Machine-learning estimates, not calculations

ML-estimated r²SCAN+rVV10 predicts that Sc(0001) on GaN(10−10) (wurtzite structure) (remark: this method failed its lab check) has a work of separation of 3.14 J/m².
ML-estimated r²SCAN+rVV10 gives Fe(100) [Im-3m] on a Pd4S(100) [P-42_1c] substrate a work of separation of 3.3 J/m².
ML-estimated r²SCAN+rVV10 gives Na2O(111) [Fm-3m] on an InSe(0001) [P6_3/mmc] substrate a work of separation of 0.33 J/m².
ML-estimated r²SCAN+rVV10 predicts that P-6m2 WN(10-12) on Pnma BiF3(100) (remark: this method failed a lab check: work of separation) has a work of separation of 1.97 J/m².